Neural-network predictions for materials that may not exist

We ran ML-HSE06 on a learned potential's paths on vacancy-mediated oxygen self-diffusion in CaMnGaWO₇ [C2/m] (ion charge: -2, path: the easiest) and found that its diffusion barrier is 0.81 eV.